PuUSn4Te2O16 (space group P-1) by ML-r²SCAN => mean LO phonon frequency ω_LO 55.2 meV
NaSmSe2 (space group R-3m, no. 166) by ML-r²SCAN => mean LO phonon frequency ω_LO 26.5 meV
Cu2InBTe4 (space group I-4) by ML-r²SCAN => mean LO phonon frequency ω_LO 22.4 meV
Ag2O (space group Fm-3m, no. 225) by ML-r²SCAN => mean LO phonon frequency ω_LO 38.7 meV
CsErP4O12 (space group P21/c, no. 14) by ML-r²SCAN => mean LO phonon frequency ω_LO 50.5 meV
Ba5SeS4 (space group Immm, no. 71) by ML-r2SCAN+rVV10 and r2SCAN => mean LO phonon frequency ω_LO 29.4 meV
Cu2ZnCoSeS3 (space group Cm, no. 8) by ML-r²SCAN => mean LO phonon frequency ω_LO 34.0 meV
GaSi3C3N (space group R3m, no. 160) by ML-r²SCAN => mean LO phonon frequency ω_LO 109.7 meV
AgGaIS (space group I212121, no. 24) by ML-r²SCAN => mean LO phonon frequency ω_LO 20.7 meV
BaLaBO4 (space group P-4, no. 81) by ML-r²SCAN => mean LO phonon frequency ω_LO 53.6 meV
Nb2FeRuBi2 (space group I-42d, no. 122) by ML-r²SCAN => mean LO phonon frequency ω_LO 34.9 meV
CuY5S8 (space group F-43m, no. 216) by ML-r²SCAN => mean LO phonon frequency ω_LO 37.5 meV
Cs2CO3 (space group P21/c, no. 14) by ML-r²SCAN => mean LO phonon frequency ω_LO 26.3 meV
Pb2PdO(SeO3)2ClF (space group P21, no. 4) by ML-r²SCAN => mean LO phonon frequency ω_LO 28.4 meV
MnSb2O6 (space group P-1, no. 2) by ML-r²SCAN => mean LO phonon frequency ω_LO 61.6 meV
RbLuTe2 (space group R-3m) by ML-r2SCAN+rVV10 and r2SCAN => mean LO phonon frequency ω_LO 18.8 meV
K4Si3Ag3O15 (space group C2/m, no. 12) by ML-r²SCAN => mean LO phonon frequency ω_LO 40.6 meV
Zn2BiInO6 (space group P4/mcc) by ML-r²SCAN => mean LO phonon frequency ω_LO 52.6 meV
PH4NaBaF4 (space group Pna21) by ML-r²SCAN => mean LO phonon frequency ω_LO 38.9 meV
NH4LiBeF4 (space group Pna21) by ML-r²SCAN => mean LO phonon frequency ω_LO 61.7 meV
Ni3MoO6 (space group R-3) by ML-r²SCAN => mean LO phonon frequency ω_LO 66.2 meV
Sr2CdGe3(PO4)6 (space group C2/c) by ML-r²SCAN => mean LO phonon frequency ω_LO 54.5 meV
C22H38N2O6S2 (space group P-1, no. 2) by ML-r²SCAN => mean LO phonon frequency ω_LO 44.5 meV
SrBe4SnO7 (space group P63mc, no. 186) by ML-r2SCAN+rVV10 and r2SCAN => mean LO phonon frequency ω_LO 71.6 meV
CsKPdTe2 (space group P1, no. 1) by ML-r2SCAN+rVV10 and r2SCAN => mean LO phonon frequency ω_LO 12.0 meV
Eu2Mo3O12 (space group C2/c, no. 15) by ML-r²SCAN => mean LO phonon frequency ω_LO 54.6 meV
Ba2GeOH6 (space group P-3m1, no. 164) by ML-r²SCAN => mean LO phonon frequency ω_LO 52.4 meV
Hf2ZrPbO4F6 (space group P-1) by ML-r²SCAN => mean LO phonon frequency ω_LO 54.7 meV
Na2CsAlTe4 (space group I-4, no. 82) by ML-r2SCAN+rVV10 and r2SCAN => mean LO phonon frequency ω_LO 15.1 meV
Ba3Sr3Zn2Te4Se4 (space group Cmmm, no. 65) by ML-r2SCAN+rVV10 and r2SCAN => mean LO phonon frequency ω_LO 18.9 meV
BaLiAg2TeF5 (space group P-1) by ML-r²SCAN => mean LO phonon frequency ω_LO 30.9 meV
Cd2ZnS3 (space group Cc) by ML-r²SCAN => mean LO phonon frequency ω_LO 37.1 meV